| Compound | Symmetry | Functional | Result |
|---|---|---|---|
| Hg₃Sc₂As₃O₁₂ | Ia-3d, #230 | ML-HSE06 hybrid DFT | density 6.85 g/cm³ |
| Cs2Hf2MgZn3Se9 | P-1 | ML-r²SCAN+rVV10 shifted to the HSE06 gap | birefringence at 589 nm 0.242 |